Values estimated by a neural network for possibly hypothetical materials (not first-principles results):

ML-r2SCAN+rVV10 run on Ba6BiPd4 (Cmcm) finished: G = 12.6 GPa